Estimates, from a fitted model

For each compound: ML-estimated shear modulus G [GPa]; ML-estimated formation enthalpy [eV/atom]; ML-estimated Debye temperature [K]; ML-estimated volume per atom [Å³]; ML-estimated thermal conductivity κ [W/(m K)]
K0.3Ba0.7, 3.45, -0.02, 101, 65, 5.5
Si0.9975Ga0.0025, 63, -0.06, 628, 20, 87
Tm0.97Sr0.03Zn, 36.8, -0.42, 254, 22, 17.5
GeNO2 (space group P63/mmc), 20.1, -1.07, 309, 15.6, 6.2
Al2Fe3Ge3, 77, -0.22, 459, 13.8, 3.90
In3W5, 77, 0.21, 288, 17.9, 15.3
TeWO5, 30.3, -1.74, 287, 14.0, 1.88
Dy9Y10Si14, 52, -0.86, 341, 23, 3.34